Calculated results with some random noise added

{"compound": "baddeleyite (ZrO2)", "system": "1NN complex of an extra F atom between lattice sites with Sr occupying one Zr site", "method": "approximate HSE06", "remark": "Sr_Zr–F_i(-1) can rearrange into a lower defect; the host may rearrange around Sr_Zr–F_i(-1); Sr_Zr–F_i can rearrange into a lower defect", "transition level above valence band (-1/-3) [eV]": 2.3}
{"compound": "diamond (C)", "system": "single S atom replacing C and substitutional S on the C site side by side", "method": "approximate HSE06", "ε(+2/+1) − E_V [eV]": 3.17}
{"compound": "rhombohedral LaAlO3", "space_group": "R-3c", "system": "F_O-V_Al complex", "method": "approximate HSE06", "remark": "the host may rearrange around F_O–v_Al(+1)", "transition level above valence band (+1/-2) [eV]": 0.96}
{"compound": "InGaZnO4", "space_group": "P2/m", "system": "Sn_In-Zn_Ga pair, an ordered alloy", "method": "approximate HSE06", "+1/0 level relative to the VBM [eV]": 0.26}
{"compound": "bixbyite Y2O3", "system": "Al_Y-N_O pair", "method": "approximate HSE06", "position of the +2/0 level above the VBM [eV]": 2.07}
{"compound": "quartz-type GeO2", "system": "vacancy of O next to a vacancy of O", "method": "approximate HSE06", "location of ε(0/-1) above the valence band edge [eV]": 5.57}
{"compound": "bulk 2H-MoS2", "system": "single Se atom replacing S and the V_S defect on neighbouring sites", "method": "approximate HSE06", "remark": "Se_S–v_S(-1) has its parts in two layers", "0/-1 level, VBM-referenced [eV]": 0.58}
{"compound": "monoclinic HfO2", "system": "Nb_Hf-Si_Hf pair", "method": "approximate HSE06", "-1/-2 level relative to the VBM [eV]": 4.76}
{"compound": "wurtzite AlN", "system": "Ca at a site normally held by Al paired with the S_N substitutional defect at nearest-neighbour distance", "method": "approximate HSE06", "remark": "at or just beyond a band edge in HSE06", "transition level above valence band (0/-1) [eV]": 5.86}
{"compound": "orthorhombic Si2N2O", "system": "C_N-O_N pair", "method": "approximate HSE06", "remark": "C_N–O_N(0) has rearranged away from the named sites", "ε(0/-2) − E_V [eV]": 5.06}
{"compound": "wurtzite GaN", "system": "1NN complex of a single F interstitial with Ca substituting for Ga", "method": "approximate HSE06", "remark": "Ca_Ga–F_i can rearrange into a lower defect", "transition level above valence band (-1/-2) [eV]": 1.58}
{"compound": "α-quartz SiO2", "system": "Sn on Si's site next to interstitial F", "method": "approximate HSE06", "remark": "Sn_Si–F_i can rearrange into a lower defect", "transition level above valence band (0/-1) [eV]": 1.91}
{"compound": "zinc-blende SiGe", "system": "B atom occupying a Ge site next to a vacancy on the Ge site, an ordered alloy", "method": "approximate HSE06", "remark": "B_Ge–v_Ge(0) can rearrange into a lower defect; B_Ge–v_Ge(-1) can rearrange into a lower defect", "ε(0/-1) referenced to the valence band edge [eV]": 0.1}
{"compound": "cubic ZnTe", "system": "Cl occupying one Te site adjacent to a vacancy on the Zn sublattice", "method": "approximate HSE06", "0/-1 charge-state transition energy above the VBM [eV]": 0.61}
{"compound": "hexagonal La2O3", "system": "Ge on the La sublattice as a nearest neighbour of F occupying one O site", "method": "approximate HSE06", "remark": "the host may rearrange around F_O–Ge_La(-2)", "thermodynamic -2/-4 level above the valence band [eV]": 4.74}
{"compound": "CaF2", "space_group": "Fm-3m", "system": "sodium on the calcium site next to a F_i interstitial", "method": "approximate HSE06", "-1/-2 level, VBM-referenced [eV]": 2.3}